Estimated by a model fitted to DFT

surrogate r2SCAN+rVV10 gives tetragonal W5Si3(110) with a fcc Au(110) overlayer an interface separation energy of 3.3 J m⁻².

surrogate r2SCAN+rVV10 predicts that Im-3m Fe(110) on R-3c Ga2O3(10-11) (remark: this method failed a lab check: work of separation) has an interface separation energy of 2.3 J m⁻².

surrogate r2SCAN+rVV10 gives P63/mmc AuSn(10-10) on I4/mcm Zr2Si(101) an interface separation energy of 2.7 J m⁻².

surrogate r2SCAN+rVV10 gives rock-salt HgPo(100) with a β-Mo2N(001) overlayer an interface separation energy of 2.3 J m⁻².

surrogate r2SCAN+rVV10 gives hexagonal MnTe(0001) with a B2 HoRh(111) overlayer (remark: this method failed a lab check: work of separation) an interface separation energy of 1.9 J m⁻².

surrogate r2SCAN+rVV10 predicts that β′-TaRu(111) with a fcc Au(110) overlayer has an interface separation energy of 4.1 J m⁻².

surrogate r2SCAN+rVV10 gives BaO(001) with an Os(0001) overlayer (remark: this method failed a lab check: a work of adhesion's change between two substrates) a work of interfacial separation per unit area of 0.9 J m⁻².

surrogate r2SCAN+rVV10 predicts that P63/mmc CuS(0001) on F-43m ZnS(111)A (remark: this method failed a lab check: work of separation) has an interface separation energy of 1 J m⁻².

surrogate r2SCAN+rVV10 gives cubic ZnAl2O4(110) with an orthorhombic CaZrO3(100) overlayer an interface separation energy of 2.9 J m⁻².

surrogate r2SCAN+rVV10 predicts that rhombohedral ScCl3(0001) with a rhombohedral Sb2Te2Se(0001) overlayer has an interface separation energy of 0.2 J m⁻².

surrogate r2SCAN+rVV10 predicts that hexagonal C(0001) with a monoclinic Pd5B2(100) overlayer has an interface separation energy of 0.8 J m⁻².

surrogate r2SCAN+rVV10 predicts that rhombohedral MoS2(0001) with a hexagonal Ti2AlC(0001) overlayer (remark: this method failed a lab check: work of separation) has an interface separation energy of 3.1 J m⁻².

surrogate r2SCAN+rVV10 gives Fm-3m BaO(100) on Pmc21 AlInN2(100) [wurtzite (11-20)] an interface separation energy of 2.1 J m⁻².

surrogate r2SCAN+rVV10 gives orthorhombic Bi2SiO5(110) with a tetragonal CdZnTe2(100) [zincblende (110)] overlayer an interface separation energy of 0.4 J m⁻².

surrogate r2SCAN+rVV10 gives orthorhombic YGe3(010) with a bcc Mo(111) overlayer an interface separation energy of 4 J m⁻².

surrogate r2SCAN+rVV10 gives trigonal MgI2(01-11) with an orthorhombic MoP2(010) overlayer (remark: this method failed a lab check: work of separation) an interface separation energy of 0.3 J m⁻².

surrogate r2SCAN+rVV10 predicts that C54-type TiSi2(111) with a Tl(0001) overlayer (remark: this method has passed no lab check, and failed one on pairs that react) has a work of interfacial separation per unit area of 1 J m⁻².

surrogate r2SCAN+rVV10 predicts that bcc Na(110) with an orthorhombic Ni2Ge(100) overlayer has an interface separation energy of 1.5 J m⁻².

surrogate r2SCAN+rVV10 predicts that orthorhombic CoGe2(201) with a hexagonal Zr(0001) overlayer has an interface separation energy of 4.1 J m⁻².

surrogate r2SCAN+rVV10 predicts that rhombohedral PrAlO3(11-20) with an orthorhombic Ru2Si(100) overlayer (remark: this method failed a lab check: work of separation) has an interface separation energy of 1.9 J m⁻².

surrogate r2SCAN+rVV10 gives Fm-3m Au(111) on P63/mmc Tl(0001) an interface separation energy of 1.5 J m⁻².

surrogate r2SCAN+rVV10 gives orthorhombic K2PtS2(011) with a tetragonal ZrAl3(001) overlayer (remark: this method failed a lab check: work of separation) an interface separation energy of 0.4 J m⁻².

surrogate r2SCAN+rVV10 predicts that Pm-3m LiTl(100) on Fm-3m ThGe(100) has an interface separation energy of 1.2 J m⁻².

surrogate r2SCAN+rVV10 gives orthorhombic Mo2C(101) with a fcc Pd(100) overlayer an interface separation energy of 4.2 J m⁻².

surrogate r2SCAN+rVV10 predicts that palmierite-type Ba3V2O8(0001) with a tetragonal ThOSe(001) overlayer has an interface separation energy of 0.3 J m⁻².

surrogate r2SCAN+rVV10 gives F-43m NiMnSb(100) on R-3 NaBiO3(0001) (remark: this method failed a lab check: work of separation) an interface separation energy of 3.6 J m⁻².

surrogate r2SCAN+rVV10 gives perovskite NdScO3(001) with a tetragonal HgCdTe2(100) [zincblende (110)] overlayer an interface separation energy of 0.7 J m⁻².

surrogate r2SCAN+rVV10 predicts that hexagonal CuS(0001) with a cubic V3Ge(111) overlayer has an interface separation energy of 4.5 J m⁻².

surrogate r2SCAN+rVV10 predicts that I41md TaAs(001) on Fm-3m NbN(100) has an interface separation energy of 2.7 J m⁻².

surrogate r2SCAN+rVV10 predicts that Pm-3m FeNi3(110) on Fd-3m Lu2Sn2O7(110) (remark: this method failed a lab check: work of separation) has an interface separation energy of 2 J m⁻².

surrogate r2SCAN+rVV10 predicts that I4/mmm NbPd3(001) on Fm-3m CoSi2(110) has an interface separation energy of 4.3 J m⁻².

surrogate r2SCAN+rVV10 predicts that hexagonal LiO(0001) with a bcc K(110) overlayer (remark: this method failed a lab check: work of separation) has an interface separation energy of 0.7 J m⁻².